CdZnSb2 [P21/c]
functional: ML-r2SCAN+rVV10, quasi-harmonic to first order
average linear CTE at 300 K (r2SCAN): 13.3 ppm/K

PtIn2(111) deposited on Cu3VSe4(100)
functional: ML-r2SCAN+rVV10 with HSE06 band edges
remark: this method failed a lab check
Ec − EF at the interface: 0.54 eV